1. Pd1 Ta3 [No. 223]: ML-r2SCAN meta-GGA elastic shear modulus 91 GPa
2. Ca2 Cd1 O4 Zn1 [No. 31]: ML-r2SCAN meta-GGA direction-averaged phonon thermal conductivity of the isotopically pure crystal at 300 K from the Boltzmann transport equation with r2SCAN 8.6 W/m-K
3. Mo3Ge contact to 6H-SiC(0001): ML-r2SCAN with HSE06 band edges (remark: this method failed a lab check) Schottky barrier height for electrons 0.88 eV
4. Yb2NpO6 [P42/mnm]: ML-r2SCAN+U average electron effective mass 38 mₑ
5. Co1 Fe1 Lu1 O4 [No. 10]: ML-HSE06 hybrid DFT formation enthalpy -2.28 eV/atom
6. TiB2 contact to 6H-SiC(0001): ML-r2SCAN with HSE06 band edges (remark: this method failed a lab check) Schottky barrier height for electrons 0.59 eV
7. ScGe contact to AlAs(110): ML-r2SCAN with HSE06 band edges (remark: this method failed a lab check) Schottky barrier height for electrons 0.65 eV
8. Gd2 In1 Ni2 [No. 65], (131) surface plane: ML-RPBE ΔE_CO* (RPBE) -1.60 eV
9. tetragonal LaCuOS(102)/CsCl-type TlCl(100) junction, lattice match 2: ML-r2SCAN+rVV10 with HSE06 band edges valence band offset (LaCuOS relative to TlCl) 1.28 eV
10. Ca3 O1 Si1 [No. 74], calcium hopping between interstitial positions, ion charge: 2, path: the easiest: ML-HSE06 on a learned potential's paths activation barrier for hopping 0.22 eV
11. Au8 C16 Li7 Si1 [No. 2]: ML-r2SCAN meta-GGA (remark: without LO-TO splitting) maximum zone-center phonon frequency (no LO-TO splitting) 1744 1/cm
12. Bi2 Ir1 O8 Pt1 [No. 10]: ML-r2SCAN meta-GGA formation enthalpy -0.91 eV/atom